Surrogate-model predictions

Formula; Functional; Remark; Result
P4/mbm YB4(100) on R-3m Bi(0001); surrogate r2SCAN+rVV10; -; work of interfacial separation 1.06 J m-2
tetragonal WSi2(001) on a tetragonal K2HgO2(001) substrate; surrogate r2SCAN+rVV10; this method failed a lab check: work of separation; work of interfacial separation 0.43 J m-2
P-3m1 Pr2O3(0001) on Fm-3m LiF(100); surrogate r2SCAN+rVV10; -; work of interfacial separation 0.63 J m-2
Fm-3m Al(100) on I-42d SiO2(100); surrogate r2SCAN+rVV10; this method failed a lab check: work of separation; work of interfacial separation 1.86 J m-2
Ir(001) on Ta-ended TaN(0001) (tungsten carbide structure); surrogate r2SCAN+rVV10; this method has passed no lab check, and failed one on pairs that react; work of separation (WoS) 6.97 J m-2
tetragonal Pt3Ge(101) on a tetragonal CuAl2(211) substrate; surrogate r2SCAN+rVV10; -; work of interfacial separation 3.59 J m-2
orthorhombic Pd3S(111) on a tetragonal Sm2O2Te(103) substrate; surrogate r2SCAN+rVV10; this method failed a lab check: work of separation; work of interfacial separation 1.54 J m-2
orthorhombic LaBO3(101) on a cubic NaI(100) substrate; surrogate r2SCAN+rVV10; -; work of interfacial separation 0.4 J m-2
tetragonal NbIr(110) on an orthorhombic ZnCl2(010) substrate; surrogate r2SCAN+rVV10; this method failed a lab check: work of separation; work of interfacial separation 1.53 J m-2
Co(0001)/Al-terminated Nb2AlC(0001) interface; surrogate r2SCAN+rVV10; this method has passed no lab check, and failed one on pairs that react; work of separation (WoS) 3.96 J m-2
P-3m1 Co2AlSi2(11-20) on Cmce KO(110); surrogate r2SCAN+rVV10; this method failed a lab check: work of separation; work of interfacial separation 1.17 J m-2
I4/mmm In(110) on P21/c HfO2(10-1); surrogate r2SCAN+rVV10; this method failed a lab check: work of separation; work of interfacial separation 0.73 J m-2